At the ML-HSE06 + spin-orbit coupling level, In0.25Al0.75As0.375Sb0.625/In0.625Ga0.375P on InP0.5625Sb0.4375(001) (remark: this method failed a lab check) shows an electron barrier from the first layer into the second of -0.83 eV.

According to ML-HSE06 + spin-orbit coupling, an InAs/In₀.₇₅Al₀.₂₅As₀.₃₇₅P₀.₆₂₅ heterostructure (substrate: InP(110)) (remark: this method failed a lab check) has an electron barrier from the first layer into the second of 0.52 eV.

At the ML-HSE06 + spin-orbit coupling level, Cd0.1875Mg0.8125Se/Hg0.0625Mg0.9375S0.8125Te0.1875 on ZnSe0.5625Te0.4375(001) (remark: this method failed a lab check) shows an electron barrier from the first layer into the second of 0.03 eV.

At the ML-HSE06 + spin-orbit coupling level, Si0.5Ge0.5/Si0.59375Ge0.40625 on GaAs(001) (remark: this method failed a lab check) shows an electron barrier from the first layer into the second of -0.09 eV.

According to ML-HSE06 + spin-orbit coupling, GaN/Al0.0625In0.9375N on ZnO(0001) (remark: this method failed a lab check) has an electron barrier from the first layer into the second of -1.27 eV.

At the ML-HSE06 + spin-orbit coupling level, In0.1875Al0.5Ga0.3125Sb/AlSb on InAs(001) (remark: this method failed a lab check) shows an electron barrier from the first layer into the second of 0.01 eV.

At the ML-HSE06 + spin-orbit coupling level, Zn0.6875Cd0.3125Se/Zn0.5625Mg0.4375S0.3125Se0.5Te0.1875 on Zn0.75Cd0.25Se(001) (remark: this method failed a lab check) shows an electron barrier from the first layer into the second of 0.50 eV.

According to ML-HSE06 + spin-orbit coupling, an In₀.₁₂₅Al₀.₃₇₅Ga₀.₅N/In₀.₁₈₇₅Al₀.₃₇₅Ga₀.₄₃₇₅N heterostructure (substrate: In₀.₀₆₂₅Ga₀.₉₃₇₅N(0001)) (remark: this method failed a lab check) has an electron barrier from the first layer into the second of -0.15 eV.

According to ML-HSE06 + spin-orbit coupling, Al0.125Ga0.875As0.8125P0.1875/Al0.125Ga0.875As on GaAs(110) (remark: this method failed a lab check) has an electron barrier from the first layer into the second of -0.07 eV.

At the ML-HSE06 + spin-orbit coupling level, Si0.71875Ge0.28125/Si0.75Ge0.25 on Si0.25Ge0.75(110) (remark: this method failed a lab check) shows an electron barrier from the first layer into the second of -0.02 eV.

At the ML-HSE06 + spin-orbit coupling level, InP0.5625Sb0.4375/In0.5625Al0.4375Sb on GaSb(001) (remark: this method failed a lab check) shows an electron barrier from the first layer into the second of 0.79 eV.

According to ML-HSE06 + spin-orbit coupling, an In₀.₃₇₅Ga₀.₆₂₅As₀.₄₃₇₅Sb₀.₅₆₂₅/Ga₀.₆₈₇₅Al₀.₃₁₂₅As heterostructure (substrate: GaAs(001)) (remark: this method failed a lab check) has an electron barrier from the first layer into the second of 0.31 eV.

At the ML-HSE06 + spin-orbit coupling level, an InP₀.₆₈₇₅As₀.₃₁₂₅/Zn₀.₈₇₅Cd₀.₁₂₅S₀.₀₆₂₅Se₀.₉₃₇₅ heterostructure (substrate: ZnSe(001)) (remark: this method failed a lab check) shows an electron barrier from the first layer into the second of 0.36 eV.

According to ML-HSE06 + spin-orbit coupling, an In₀.₆₈₇₅Al₀.₃₁₂₅As₀.₅P₀.₅/GaSb heterostructure (substrate: In₀.₇₅Al₀.₂₅As(001)) (remark: this method failed a lab check) has an electron barrier from the first layer into the second of 0.40 eV.

At the ML-HSE06 + spin-orbit coupling level, an Al₀.₇₅In₀.₂₅As/In₀.₈₇₅Al₀.₁₂₅As₀.₁₈₇₅P₀.₈₁₂₅ heterostructure (substrate: InP(001)) (remark: this method failed a lab check) shows an electron barrier from the first layer into the second of -0.44 eV.

According to ML-HSE06 + spin-orbit coupling, a Ga₀.₅₆₂₅In₀.₄₃₇₅As/Al₀.₀₆₂₅Ga₀.₉₃₇₅As₀.₇₅Sb₀.₂₅ heterostructure (substrate: In₀.₃₁₂₅Ga₀.₆₈₇₅As(001)) (remark: this method failed a lab check) has an electron barrier from the first layer into the second of 0.35 eV.